Surrogate-model predictions

ML-predicted r2SCAN+rVV10 gives copper (110) (Fm-3m) grown on chrome carbide (101) (Pnma) a work of separation of 3.3 J/m². ML-predicted r2SCAN+rVV10 predicts that AgMg (110) deposited on C-terminated Ti3AlC (001) (remark: this method has passed no lab check, and failed one on pairs that react) has a work of separation of 2 J/m². ML-predicted r2SCAN+rVV10 predicts that LuMg (110) (Pm-3m) grown on AlInN2 (100) (Pmc21) [wurtzite (11-20)] (remark: this method failed a lab check: work of separation) has a work of separation of 2.8 J/m². ML-predicted r2SCAN+rVV10 predicts that P6222 NbGe2(10-10) on Pnnm FeP2(010) (remark: this method failed a lab check: work of separation) has a work of separation of 2.7 J/m². ML-predicted r2SCAN+rVV10 predicts that potassium arsenide (0001) (P63/mmc) grown on strontium zinc oxide (001) (Pnma) has a work of separation of 0.5 J/m². ML-predicted r2SCAN+rVV10 predicts that dysprosium (0001) (P63/mmc) grown on YGe (001) (Cmcm) has a work of separation of 2 J/m². ML-predicted r2SCAN+rVV10 predicts that P-4m2 InGaSb2(100) [zincblende (110)] on Pm-3m KMgH3(110) has a work of separation of 0.6 J/m². ML-predicted r2SCAN+rVV10 gives Pm-3m MgAu(100) on Cmcm BaPd(010) a work of separation of 1.6 J/m². ML-predicted r2SCAN+rVV10 predicts that Hf5Si3 (10-10) (P63/mcm) grown on silver (100) (Fm-3m) has a work of separation of 2.8 J/m². ML-predicted r2SCAN+rVV10 gives YGe3 (010) (Cmcm) grown on Nb3B4 (001) (Immm) a work of separation of 3.8 J/m². ML-predicted r2SCAN+rVV10 predicts that Ce(001) on Al2O3(11−20) (corundum structure) (remark: this method failed a lab check: a work of adhesion's change between two substrates) has a work of separation of 1.8 J/m². ML-predicted r2SCAN+rVV10 gives Co2AlSi2 (11-20) (P-3m1) grown on silver oxide (100) (Pn-3m) (remark: this method failed a lab check: work of separation) a work of separation of 2.9 J/m².